Q: What does ML-DFT-r2SCAN give for CaVO(PrO4) (P21)?
A: The electron effective mass is 7.0 electron masses.

Q: What does ML-r2SCAN+U+rVV10 give for potassium titanium chloride (KTi2Cl6) (C2/m)?
A: The electron effective mass is 7.4 electron masses.

Task: estimate the ML-r2SCAN+rVV10 result for Fr4HCl2F (P2/m).
Answer: electron effective mass 0.54 electron masses

Q: What does ML-r2SCAN+rVV10 give for cesium lithium neptunium chloride (CsLiNpCl6) (P-31c)?
A: The electron effective mass is 42 electron masses.

Q: What does ML-DFT-r2SCAN give for magnesium rhodium oxide (Mg3RhO6) (Ia-3)?
A: The electron effective mass is 2.9 electron masses.

Q: What does ML-DFT-r2SCAN give for LaYGa2O6 (Pmc21)?
A: The electron effective mass is 0.44 electron masses.

Task: estimate the ML-r2SCAN+rVV10 result for RbPbSbBr6 (P312).
Answer: electron effective mass 0.88 electron masses

Task: estimate the ML-r2SCAN+U+rVV10 result for MgV2Br6 (C2/m).
Answer: electron effective mass 3.0 electron masses

Task: estimate the ML-DFT-r2SCAN result for calcium magnesium oxide (Ca5MgO6) (C2/m).
Answer: electron effective mass 0.64 electron masses

Q: What does ML-r2SCAN+rVV10 give for CsBe4P2Sb (P4/mmm)?
A: The electron effective mass is 0.36 electron masses.

Q: What does ML-r2SCAN+U+rVV10 give for lithium chromium chloride (Li6CrCl8) (I4/mmm)?
A: The electron effective mass is 3.6 electron masses.

Q: What does ML-r2SCAN+rVV10 give for C6H9F6SmO9 (P-1)?
A: The electron effective mass is 7.8 electron masses.